Estimated by a model fitted to DFT

ML-HSE06 run on 4H-SiC, nearest-neighbour configuration of Sn on the Si sublattice and an extra Cr atom between lattice sites (remark: shallow levels aren't counted) finished: transition level below conduction band (+2/+1) = 2.1 eV